Estimated by a model fitted to DFT

When the Na–Ag complex (Na$_{i}$–Ag$_{Hf}$) in baddeleyite-type hafnia is calculated with surrogate HSE06 (remark: shallow levels aren't counted), the transition level above valence band (-1/-2) is 1.7 eV.

When C on O's site next to Sb on Zr's site in HfZrO4 [Pc] (an ordered alloy) is calculated with ML-estimated HSE06 (remark: shallow levels aren't counted), the transition level above valence band (+7/+5) is 1.91 eV.

We ran ML-HSE06 on the Si–Bi complex (Si$_{C}$–Bi$_{Si}$) in 4H-silicon carbide (remark: shallow levels aren't counted) and found that its transition level above valence band (+1/-1) is 2.36 eV.

When the Na–Cr complex (Na$_{i}$–Cr$_{i}$) in silicon (Si) is calculated with ML-predicted HSE06 (remark: shallow levels aren't counted), the transition level above valence band (+2/+1) is 0.66 eV.

We ran ML-HSE06 on In on Al's site next to Sr on Al's site in α-Al2O3 [R-3c] (remark: shallow levels aren't counted) and found that its transition level above valence band (-1/-3) is 7.95 eV.

We ran surrogate HSE06 on the C–Al complex (C$_{i}$–Al$_{Ga}$) in gallium(III) nitride (GaN) (remark: shallow levels aren't counted) and found that its transition level above valence band (+2/+1) is 1.17 eV.

When the Y–N complex (Y$_{Si}$–N$_{O}$) in alpha-quartz silicon dioxide [P3$_2$21] is calculated with surrogate HSE06 (remark: shallow levels aren't counted), the transition level above valence band (+3/+2) is 0.46 eV.